Estimated by a model fitted to DFT

Task: estimate the ML-DFT-HSE06 result for the (Ti_Hf + Na_Hf) complex in monoclinic hafnium oxide (P21/c) (remark: shallow levels aren't counted).
Answer: E(1-/3-) - E_VBM 1.69 eV

Task: estimate the ML-estimated DFT-r2SCAN result for Ti_i diffusion in tetragonal zirconia (charge state 0).
Answer: migration barrier 1.87 eV

Q: What does surrogate DFT-HSE06 give for the (Hf_Si + Cd_Si) complex in α-quartz silica (remark: shallow levels aren't counted)?
A: The E(1-/2-) - E_VBM is 3.25 eV.

Q: What does ML-predicted DFT-HSE06 give for the (Fe_i + La_C) complex in 4H-silicon carbide?
A: The association energy for E_F at the CBM (energy released on pairing) is 0.64 eV.

Task: estimate the ML-predicted DFT-HSE06 result for the (H_i + La_Hf) complex in hafnium silicate (HfSiO4) (I41/amd).
Answer: association energy for La_Hf^{0} + H_i^{1+} → (La_Hf–H_i)^{1+} (energy released on pairing) 0.19 eV

Q: What does ML-predicted DFT-HSE06 give for the (Si_Zn + Cl_S) complex in cubic zinc sulfide?
A: The association energy for Cl_S^{1+} + Si_Zn^{2+} → (Cl_S–Si_Zn)^{3+} (energy released on pairing) is -1.24 eV.

Task: estimate the ML-DFT-HSE06 result for the (Li_i + S_Si) complex in silicon-I.
Answer: association energy for S_Si^{1+} + Li_i^{1+} → (S_Si–Li_i)^{2+} (energy released on pairing) -0.16 eV

Q: What does ML-predicted DFT-HSE06 give for the (C_i + B_Ca) complex in calcium fluoride (CaF2) (Fm-3m)?
A: The association energy for B_Ca^{1+} + C_i^{0} → (B_Ca–C_i)^{1+} (energy released on pairing) is 2.4 eV.

Task: estimate the estimated DFT-r2SCAN result for F_i diffusion in rocksalt titanium carbide.
Answer: migration barrier 2.72 eV

Q: What does surrogate DFT-HSE06 give for the (Zn_Cd + Mg_Cd) complex in zincblende cadmium telluride (F-43m)?
A: The association energy for Mg_Cd^{0} + Zn_Cd^{0} → (Mg_Cd–Zn_Cd)^{0} (energy released on pairing) is 0.05 eV.

Task: estimate the ML-predicted DFT-HSE06 result for the (F_i + Fe_Al) complex in alpha-alumina.
Answer: association energy for Fe_Al^{1-} + F_i^{1-} → (Fe_Al–F_i)^{2-} (energy released on pairing) -0.02 eV

Task: estimate the estimated DFT-HSE06 result for the (Si_N + F_N) complex in hexagonal boron nitride (remark: shallow levels aren't counted).
Answer: E_CBM - E(3+/2+) 4.87 eV